ML estimates for known or invented materials (not simulated directly).

We ran an ML model of a learned potential on Si24.5Mg16.3O46.7N12.4 glass and found that its density is 2.68 g cm⁻³. When cubic HfC(100)/cubic RbCaF3(110) is calculated with ML-r2SCAN+rVV10 with HSE06 band edges (remark: this method failed a lab check), the electron Schottky barrier is 2.36 eV. When the Y_Ge–Ge_Y double antisite in FeYSiGeO7 (space group P21/c) (charge: 0) is calculated with ML-r²SCAN, the total energy change on exchanging the positions of two nearby atoms is 3.19 eV. When amorphous Si51Co49 is calculated with ML-r²SCAN (remark: a learned potential made the glass; the modulus is about 15% above a fully relaxed glass's), the elastic modulus is 182 GPa. We ran ML-r²SCAN on Ta-Ca-Zr-Ge-O glass (cation ratio Ta:Ca:Zr:Ge = 34:32:24:10) (remark: a learned potential made the glass) and found that its zero-frequency dielectric constant is 16.6. When Bi2PSeS2 (space group Pca21) is calculated with ML-r2SCAN+rVV10 (remark: without LO-TO splitting), the highest Γ-point phonon frequency is 498 cm⁻¹. We ran ML-HSE06 on Cd2TeS (space group Cmc21) and found that its estimated band gap Eg is 1.59 eV. We ran ML-r²SCAN on FeZr2B2 (space group P4/mbm) and found that its rigidity modulus is 138 GPa. When Rh2Cr2C3 (space group C2/m) is calculated with ML-r2SCAN, quasi-harmonic to first order, the αV/3 at 300 K (r2SCAN) is 6.7 ×10⁻⁶ K⁻¹. When ZnCa2Na4Ge2N6 (space group C2/c) (temperature: 300) is calculated with ML-r²SCAN, the isotopically pure average lattice thermal conductivity at 300 K (r2SCAN, BTE) is 3.7 W m-1 K-1. When a FeSb(11-26) slab (space group R-3m) is calculated with ML-r²SCAN, the adsorption energy E_ads of F at the r2SCAN level is -0.61 eV. When germanium-antimony-sulfur glass (26 at.% Ge, 45 at.% Sb and 29 at.% S) is calculated with ML-r2SCAN with HSE06's shift (remark: a learned potential made the glass; this method failed a lab check), the estimated Tauc gap energy ET is 0.33 eV. We ran ML-r2SCAN, quasi-harmonic to first order on Nb5Au4Zn (space group C2/m) and found that its αV/3 at 300 K (r2SCAN) is 10.1 ×10⁻⁶ K⁻¹. When the Mn_Nb–Nb_Mn double antisite in NbMn2S6 (space group C2/m) (charge: 0) is calculated with ML-r2SCAN+rVV10, the total energy change on exchanging the positions of two nearby atoms is -0.09 eV. We ran ML-HSE06 + spin-orbit coupling on the InAs1−xPx (x = 0.9375)/AlAs1−xSbx (x = 0.875) heterojunction on InP(001) (remark: this method failed a lab check) and found that its conduction band discontinuity ΔEc (positive if higher in AlAs0.125Sb0.875) is 0.63 eV. We ran an ML model of a learned potential on La-Al-Si-O glass (cation ratio La:Al:Si = 61:28:11) and found that its density is 5.10 g cm⁻³. When TiTa2Ba2O9 (space group P21/c) is calculated with ML-r2SCAN+rVV10 and HSE06, the ε∞ is 4.47. We ran ML-r2SCAN+rVV10 with HSE06 band edges on TiSi2(001) [Fddd]/rhombohedral InF3(01-12), fit 2 (remark: this method failed a lab check) and found that its electron Schottky barrier is 0.38 eV. When SiH4Te (space group Amm2) is calculated with ML-r2SCAN+rVV10, the valence-band hole effective mass is 0.94 m_e. We ran ML-r2SCAN with HSE06 band edges on the point defect Br_{Se} in orthorhombic Cu2BaSe2 (remark: further charges may be stable) and found that its trap level Et − Ev (0/+1) is 1.68 eV. When the SrHfxSn1−xO3 (x = 0.5)/SrZrxHf1−xO3 (x = 0.75) heterojunction on Sr0.5Pb0.5HfO3(001) is calculated with an ML model of a dielectric-dependent hybrid + spin-orbit coupling (remark: this method failed a lab check), the valence band discontinuity ΔEv (positive if higher in SrHf0.5Sn0.5O3) is -0.13 eV. We ran ML-RPBE on the (101) surface of BaPd4Bi2 (space group I4/mcm) and found that its RPBE Ead(OH) is -0.12 eV. We ran ML-r²SCAN on La2Cr3FeSiNi13 (space group P63/mmc) and found that its formation energy per atom is -0.20 eV atom⁻¹. We ran ML-r2SCAN on a learned potential's paths on interstitial Mg (Mg_{i}) diffusion in Cd2Mg4SeS5 (space group P3m1) (ion charge: 1, path: the easiest) and found that its migration energy barrier is 0.87 eV. When Be5Co4Fe (space group P4/mmm) is calculated with ML-r²SCAN, the rigidity modulus is 127 GPa. When a Rh4ZrAs2(211) slab (space group P42/mnm) is calculated with ML-r2SCAN+rVV10, the work function Φ is 4.63 eV. We ran ML-r2SCAN+rVV10 on a ZrTe2 contact to 1L-ZrNCl and found that its unrelaxed W_sep is 0.21 J/m2. When the point defect La_{Sr} in Sr2GeO4 (space group Fddd) (Δμ at the growth limit of lowest defect ΔHf) is calculated with ML-r2SCAN with HSE06 band edges (remark: further charges may be stable), the defect formation energy E^f for a mid-gap Fermi level is -0.63 eV. When LuScCl6 (space group C2) is calculated with ML-r2SCAN+rVV10, the valence-band hole effective mass is 2.14 m_e. When Nb2Y5O12 (space group P-1) (at a temperature of 300 K) is calculated with ML-r²SCAN, the kL (no isotope scattering) is 5.8 W m-1 K-1. We ran ML-HSE06 with spin-orbit coupling where it matters, over all directions on Zn6Si2O9Te (space group Fm-3m) and found that its effective mass of electrons is 0.31 m_e. When Na3Ge5TaO14 (space group P321) is calculated with ML-r²SCAN, the isotopically pure average lattice thermal conductivity at 300 K (r2SCAN, BTE) is 1.18 W m-1 K-1.